Estimated by a model fitted to DFT

Calculations on Ta2N(10-10) (P-31m) grown on Nb3Se4(10-10) (P63/m) with ML-predicted r2SCAN+rVV10 yield a work of separation W_sep of 1.96 J/m^2.
Calculations on I4/mmm In(101) on R-3m RbPrSe2(0001) with ML-predicted r2SCAN+rVV10 (remark: this method failed a lab check: work of separation) yield a work of separation W_sep of 0.33 J/m^2.
With ML-predicted r2SCAN+rVV10, we obtain for MoGe2(100) (Pnma) grown on InBi(001) (P4/nmm) a work of separation W_sep of 1.2 J/m^2.
With ML-predicted r2SCAN+rVV10, we obtain for ZrRh3(110) (Pm-3m) grown on TaS2(0001) (P63/mmc) a work of separation W_sep of 2.27 J/m^2.